Ba₂Ca₃Si₂N₆ (space group C2/m, monoclinic), (1 0 1)-oriented surface
functional: ML-DFT (r2SCAN)
ionization energy: 2.09 eV